Estimates, from a fitted model

# ML-estimated highest Γ-point phonon frequency [cm^-1]; ML-estimated Debye temperature θ_D [kelvin]; ML-estimated melting point [K]; ML-estimated bulk modulus [GPa]
LiMo2O8Tl: 930 280 1016 70
VCrWO7: 1000 380 1512 77
Ca2N2Sr: 430 380 1559 69
BaCaMo2O8 [I41/a]: 900 340 1688 64
YbAs5Pb4S14: 410 190 888 29.7
MgNiO7P2: 1200 620 1512 96
NiSbO2: 620 340 1426 93
Mn4O36Rb3V12: 960 370 1184 59